Surrogate-model predictions

crystal  symmetry  system  theory  result
β-Ga2O3  -  one I atom in place of a host O atom paired with In on the Ga sublattice at nearest-neighbour distance  ML-predicted HSE06  binding energy for all-neutral constituents -0.07 eV
SiGe, ordered as zinc blende (the real alloy is random)  -  1NN complex of one Al atom in place of a host Ge atom with substitutional Be on the Si site  surrogate HSE06  fixed-charge binding energy (q = -1) -0.18 eV
monoclinic ZrO2  P21/c  nearest-neighbour pair of an extra Li atom between lattice sites and Be occupying one Zr site  ML-predicted HSE06  binding energy (attraction positive) for Be_Zr(-2) + Li_i(+1) → Be_Zr–Li_i(-1) 1.6 eV
monoclinic HfO2  -  substitutional F on the O site and substitutional Si on the O site on neighbouring sites  ML-predicted HSE06  energy released by the reaction F_O(+1) + Si_O(+6) → F_O–Si_O(+7) -1.1 eV
bixbyite In2O3  -  Ni substituting for In next to a C interstitial  estimated HSE06  binding energy for Ni_In(-1) + C_i(+2) → Ni_In–C_i(+1) 1.99 eV
θ-Al2O3  -  interstitial Li atom next to an extra H atom between lattice sites  surrogate HSE06  binding energy (positive if they attract) (H_i(-1) + Li_i(+1) → H_i–Li_i(0)) 0.98 eV
4H-SiC  P63mc  As-on-C substitution as a nearest neighbour of the Ga_Si substitutional defect  surrogate HSE06  fixed-charge binding energy for As_C(+1) + Ga_Si(0) → As_C–Ga_Si(+1) 0.34 eV
zinc-blende GaP  F-43m  La substituting for Ga next to a F atom at an interstitial site  ML-predicted HSE06  complex binding energy, La_Ga(0) + F_i(-1) → La_Ga–F_i(-1) 0.52 eV